Approximate values: calculated results with some random noise added.

The approximate r²SCAN+rVV10 with HSE06 band edges result for the VBO (ZrSe3 − GaTe) of the 2D heterostructure GaTe/ZrSe3 (remark: this method failed a lab check: barrier for holes) is -0.25 eV.
Modelling the (Sr(Hf)–In(Hf)) defect complex in monoclinic HfO2 with approximate DFT (r2SCAN), one finds that the metastable ε(3-/2-) − Ev is about 1.00 eV.
The approximate DFT (r2SCAN) prediction for the diffusional activation energy of diffusion of Ni-site Pt via Ni vacancies in Ni (No. 225, fcc) is 2.66 eV.
The short answer is that the approximate hybrid DFT (HSE06) Ec − ε(0/2+) for S on O's site next to Sn on Hf's site in monoclinic HfO2 (P21/c) (remark: a level of S_O–Sn_Hf may be missing) is about 3.9 eV.
For reference, the approximate hybrid DFT (HSE06) segregation energy from bulk GaP for interstitial Cu at the GaP/Si(001) interface (1.69×10¹⁴ per cm²) is -0.71 eV.
Turning to Be(0001) on ZrO2(110) (polar orthorhombic hafnia structure) (remark: this method failed its lab check), the approximate r²SCAN+rVV10 separation work amounts to about 1.45 J m-2.
Evaluating the ε(2-/-) − Ev for the (Mg(Al)–C(N)) defect complex in w-AlN with approximate hybrid DFT (HSE06) gives 3.21 eV.
The approximate PBE0 data give the ε(4-/2-) − Ev for the (V(Sc)–Zr(Sc)) defect complex in cubic Sc2O3 (No. 206) (remark: at or just beyond a band edge in HSE06) as 6.3 eV.
The migration barrier within the (0 0 1) plane obtained with approximate hybrid DFT (HSE06) for diffusion of O-site F via O vacancies in ZnO (No. 186, wurtzite, 3+ charge state) (remark: The guest and the vacancy have formal charges of one sign, so they may repel, and be kept together only by the definition; The lowest form's or the saddle's largest moves, in the smaller cell and then in HSE06, add up to over 0.8 Å, so HSE06's value is less sure) is 1.67 eV.
For the barrier height ΦBp of crystalline Ti3WN4 deposited on a-HfO2, interfacial oxygen 7 nm⁻² (remark: a learned potential made the glass; doubtful), approximate r²SCAN with HSE06 band edges yields about 2.60 eV.
At the approximate DFT (r2SCAN) level, the minimum segregation energy for Li in Co at 450 K is -0.63 eV.
The value we adopt for the approximate DFT (r2SCAN) lowest obtained energy ΔE_min at 4.56 Å defect spacing and charge -2, measured from the closest-pair configuration of the (Na(Zn)–Ag(Zn)) defect complex in wurtzite ZnO (No. 186) is about -0.12 eV.
As for TmIn3(110) (Pm-3m) deposited on CuInSe2(110) (I-42d) (remark: this method failed a lab check: work of separation), the ideal work of separation (W_sep) with approximate r²SCAN+rVV10 comes out at 1.58 J m-2.
If you need the segregation energy from bulk GaAs for Bi substituting for As at the AlAs/GaAs(001) heterointerface (1.56×10¹⁴ per cm²), approximate DFT (r2SCAN) gives 0.01 eV.
